Machine-learning estimates, not calculations

* 4H-SiC (space group P63mc), As on Si's site next to In on Si's site: surrogate HSE06 hybrid DFT (remark: shallow levels aren't counted) transition level below conduction band (+1/0) 3.12 eV